A fitted model's guesses for real and hypothetical materials.

Calculations on trigonal PbNiIO6 (P312, No. 149) with ML-DFT-r2SCAN yield a mh of 1.86 m_0. Calculations on rhombohedral ZnMnSiO4 (R-3, No. 148) with ML-r2SCAN+U yield a mh of 12.4 m_0. Calculations on tetragonal SrO3 (strontium oxide) (P-421m, No. 113) with ML-DFT-r2SCAN yield a mh of 4.1 m_0. With ML-r2SCAN+rVV10, we obtain for monoclinic C20Te2F14 (P21/m, No. 11) a mh of 2.44 m_0. With ML-DFT-r2SCAN, we obtain for triclinic Cu2HfO4 (copper hafnium oxide) (P-1, No. 2) a mh of 4.7 m_0. With ML-r2SCAN+rVV10, we obtain for tetragonal B10H8N2 (P-4m2, No. 115) a mh of 2.36 m_0. Calculations on monoclinic Sr2PuO5 (strontium plutonium oxide) (C2/c, No. 15) with ML-DFT-r2SCAN yield a mh of 10.4 m_0. With ML-DFT-r2SCAN, we obtain for ZnSO4·H2O (C2/c) a mh of 2.88 m_0. With ML-r2SCAN+rVV10, we obtain for triclinic C5H5NIBr (P-1, No. 2) a mh of 3.6 m_0. With ML-r2SCAN+rVV10, we obtain for monoclinic C17H18O2 (Cc, No. 9) a mh of 10.9 m_0. With ML-r2SCAN+rVV10, we obtain for monoclinic KLi2(OH)3 (P21/m, No. 11) a mh of 5.2 m_0. Calculations on rhombohedral Cd2GaVS6 (cadmium gallium vanadium sulfide) (R3, No. 146) with ML-DFT-r2SCAN yield a mh of 1.18 m_0. With ML-r2SCAN+rVV10, we obtain for monoclinic C4H8ErNO8 (P21, No. 4) a mh of 7.4 m_0. With ML-DFT-r2SCAN, we obtain for rhombohedral Sr2Pr2TiO7 (strontium praseodymium titanium oxide) (R-3m, No. 166) a mh of 2.18 m_0. With ML-DFT-r2SCAN, we obtain for Y6O5F8 (Pna21) a mh of 4.4 m_0. Calculations on orthorhombic strontium gallate (Pnma, No. 62) with ML-r2SCAN, without spin-orbit coupling, averaged at 300 K yield an average hole effective mass of 4.0 m_0.